Estimated by a model fitted to DFT

Crystal & Functional & Remark & Result \\
\hline
cesium (100) (Im-3m)/HoMg (100) (Pm-3m) interface & estimated r2SCAN+rVV10 & - & ideal work of separation (W_sep) 0.57 J m-2 \\
barium orthotitanate (010) (P21/c)/silver selenate (001) (Fddd) interface & estimated r2SCAN+rVV10 & - & ideal work of separation (W_sep) 0.89 J m-2 \\
aluminum (100) (Fm-3m)/scandium diboride (11-20) (P6/mmm) interface & estimated r2SCAN+rVV10 & - & ideal work of separation (W_sep) 2.96 J m-2 \\
bismuth (0001)/yttrium orthosilicate (001) interface & estimated r2SCAN+rVV10 & this method failed a lab check: a work of adhesion's change between two substrates & separation work 0.43 J m-2 \\
sodium (100) (Im-3m)/tantalum hemicarbide (0001) (P-3m1) interface & estimated r2SCAN+rVV10 & - & ideal work of separation (W_sep) 1.33 J m-2 \\
lanthanum (111)/WSi-terminated pentatungsten trisilicide (110) interface & estimated r2SCAN+rVV10 & this method has passed no lab check, and failed one on pairs that react & separation work 3.01 J m-2 \\
P63/mmc PdTe(0001) on P21/c MoO2(10-1) & estimated r2SCAN+rVV10 & - & ideal work of separation (W_sep) 0.83 J m-2 \\
cobalt digermanide (110) (Cmce)/diyttrium carbide (10-14) (R-3m) interface & estimated r2SCAN+rVV10 & - & ideal work of separation (W_sep) 2.59 J m-2 \\